Compound & Space group & Case & Method & Result \\
\hline
monoclinic Cr(SO4)2Cl & C2/m, No. 12 & (001) face & ML-r²SCAN & adsorption energy of H2O by r2SCAN -0.91 eV \\
monoclinic strontium indium aluminum oxide (Sr2InAlO5) & P21/c, No. 14 & (10-2) face & ML-RPBE & adsorption energy of N by RPBE 1.83 eV \\
GeC & P63mc & (21-30) surface & an ML model of the study of adsorption in HSE06+D4 (starting from r²SCAN's structures) & adsorption energy of CO by HSE06+D4 -1.47 eV \\
rhombohedral copper cobalt sulfide (Cu3Co3S8) & R-3m, No. 166 & (01-15) face & ML-RPBE & adsorption energy of N by RPBE 1.39 eV \\
tetragonal calcium manganese cobalt arsenide (CaMnCoAs2) & I-4m2, No. 119 & (001) face & an ML model of the study of adsorption in HSE06+D4 (starting from r²SCAN's structures) & adsorption energy of H by HSE06+D4 0.20 eV \\
TbBiSe3 & R3m & (01-18) surface & ML-RPBE & adsorption energy of H by RPBE 0.65 eV \\
Ti2V2C3 & C2/m & (100) surface & ML-r²SCAN & adsorption energy of NH3 by r2SCAN -1.78 eV \\
orthorhombic Mg-Al-Pd-Au compound Mg25Al4Pd6Au5 & Pbcm, No. 57 & (010) face & ML-r²SCAN & adsorption energy of F by r2SCAN -2.53 eV \\
trigonal B2O3 & P3121, No. 152 & (11-21) face & an ML model of the study of adsorption in HSE06 (starting from r²SCAN's structures) & adsorption energy of H2O by HSE06 -0.97 eV \\
tetragonal Zr-Co-Au compound Zr5Co2Au & I4/mcm, No. 140 & (310) face & ML-RPBE & adsorption energy of N by RPBE -2.46 eV \\
orthorhombic tantalum gallium silicide (Ta5GaSi2) & Pnma, No. 62 & (110) face & ML-r²SCAN & adsorption energy of CO by r2SCAN -2.65 eV \\
orthorhombic strontium gallium silicide (Sr3Ga2Si3) & Amm2, No. 38 & (001) face & ML-RPBE & adsorption energy of CH3 by RPBE 0.64 eV \\